Predictions of a model fitted to DFT for materials that may not exist.

amorphous Al69Si31 oxynitride with 42% N
functional: ML-r2SCAN+rVV10
remark: a learned potential made the glass
density: 3.0 g/cm³

amorphous Al65Sr22Hf7Si6 oxide
functional: ML-r2SCAN+rVV10
remark: a learned potential made the glass
density: 3.9 g/cm³

amorphous Ge33Sb9Se54S4
functional: ML-r2SCAN+rVV10
remark: a learned potential made the glass
density: 4.6 g/cm³

amorphous 25.4B2O3-19.6Y2O3-31.9TiO2-23.2MgO (mol%)
functional: ML-r2SCAN+rVV10
remark: a learned potential made the glass
density: 3.7 g/cm³